Estimated by a model fitted to DFT

| Formula | Functional | Remark | Ideal work of separation [J/m²] |
|---|---|---|---|
| bismuth iridate (100) (Fd-3m) covered by niobium ditelluride (10-1) (C2/m) | ML-estimated r²SCAN+rVV10 | - | 0.61 |
| Pmmn Cu3Ge(001) on Fm-3m RbI(100) | ML-estimated r²SCAN+rVV10 | this method failed a lab check: work of separation | 0.39 |